Calculated results with some random noise added

Q: What does approximate HSE06 give for N on O's site next to Si on Hf's site in HfZrO4 (Pc) (an ordered alloy) (remark: N_O–Si_Hf(+5) has rearranged away from the named sites; N_O–Si_Hf(+5) may not be converged; N_O–Si_Hf(+4) has rearranged away from the named sites)?
A: The transition level (5+/4+) above Ev is 1.31 eV.